Machine-learning estimates, not calculations

{"compound": "Pd3Sn (110)/Sc3InN (110) interface", "method": "ML-predicted r2SCAN+rVV10", "work of separation [J/m²]": 3.64}
{"compound": "Sc (0001) on PdSi (111)", "method": "ML-predicted r2SCAN+rVV10", "remark": "this method has passed no lab check, and failed one on pairs that react", "work of separation [J/m²]": 3.58}
{"compound": "Ir (001) on CaCO3 (10−14)", "method": "ML-predicted r2SCAN+rVV10", "remark": "this method failed a lab check: a work of adhesion's change between two substrates", "work of separation [J/m²]": 0.9}
{"compound": "Pm-3m LaCd(110) on Amm2 BaTiO3(100)", "method": "ML-predicted r2SCAN+rVV10", "remark": "this method failed a lab check: work of separation", "work of separation [J/m²]": 1.73}
{"compound": "Ag2F (10-10)/Ag2BaS2 (0001) interface", "method": "ML-predicted r2SCAN+rVV10", "remark": "this method failed a lab check: work of separation", "work of separation [J/m²]": 0.97}
{"compound": "Fm-3m KI(110) on P4/nmm LaOBr(001)", "method": "ML-predicted r2SCAN+rVV10", "work of separation [J/m²]": 0.19}
{"compound": "P4/nmm InBi(102) on P63/mmc Mg(10-10)", "method": "ML-predicted r2SCAN+rVV10", "work of separation [J/m²]": 0.98}
{"compound": "PtO2 (100)/SmSI (0001) interface", "method": "ML-predicted r2SCAN+rVV10", "work of separation [J/m²]": 0.41}
{"compound": "P6/mmm MgB2(10-10) on I41/amd Sn(101)", "method": "ML-predicted r2SCAN+rVV10", "work of separation [J/m²]": 2.34}
{"compound": "PdCoO2 (0001)/GaF3 (10-14) interface", "method": "ML-predicted r2SCAN+rVV10", "remark": "this method failed a lab check: work of separation", "work of separation [J/m²]": 1.58}
{"compound": "FeSi (110)/K2Se3 (100) interface", "method": "ML-predicted r2SCAN+rVV10", "work of separation [J/m²]": 1.72}
{"compound": "CdP2 (100)/CaCN2 (01-12) interface", "method": "ML-predicted r2SCAN+rVV10", "work of separation [J/m²]": 0.66}